compound, symmetry, system, theory, remark, result
Ba2SmCu2TaO8, "P4/mmm, No. 123", -, ML-HSE06, -, ε_inf 4.75
monolayer SnS2 on Ti2CCl2, -, -, ML-r²SCAN+rVV10 with HSE06 band edges, this method failed a lab check, Schottky barrier height for electrons 0.25 eV
LiAlSeS, Cc, -, "ML-HSE06, on the structure from r²SCAN+rVV10", -, electronic contribution to the relative permittivity at the HSE06 level 4.28
Zr2As2Te, "R-3m, No. 166", -, ML-r²SCAN+rVV10, -, estimated band-gap energy 0.00 eV
NbS2/monolayer BiOBr contact, -, -, ML-r²SCAN+rVV10, -, unrelaxed interfacial cleavage energy 0.23 J/m^2
MgRh/AlN(000-1), -, -, ML-r2SCAN, -, γ_int 2.07 J/m^2
Mg3NiO4, I41/acd, -, ML-r2SCAN, -, hole effective mass m_h* 2.11 m₀
HfMg12Zr2N12, "P-1, No. 2", "neutral Zr vacancy (VZr), under zirconium-rich conditions", ML-r2SCAN, -, E_form 10.58 eV
KTaO3/SrHf0.5Ti0.5O3 on Sr0.5Pb0.5Hf0.5Sn0.5O3(001), -, -, an ML model of a dielectric-dependent hybrid + spin-orbit coupling, this method failed a lab check, band offset VBM(KTaO3) − VBM(SrHf0.5Ti0.5O3) 0.16 eV
La2O2(O2), "C2/m, No. 12", -, ML-HSE06, -, ε_inf 3.78
Sr4Cu(010) slab, "Cmce, No. 64", -, ML-r²SCAN+rVV10, -, workfunction 2.69 eV
C15H15N3O3S, "P4bm, No. 100", -, ML-HSE06, -, ε_inf 2.82
SmO2Ge(110) slab, "Pnma, No. 62", -, ML-LDA, -, workfunction 3.84 eV
Co(0001)/SnO2(100) interface, -, -, ML-r²SCAN+rVV10 with HSE06 band edges, -, Schottky barrier height for electrons -0.24 eV
Ca3Au/AlGaN2(0001), -, -, ML-r²SCAN with HSE06 band edges, this method failed a lab check, Schottky barrier height for electrons 1.15 eV
Pr2Y4Ni5O16, "I4/mmm, No. 139", "neutral O vacancy (VO), under oxygen-rich conditions", ML-r2SCAN, -, E_form 1.80 eV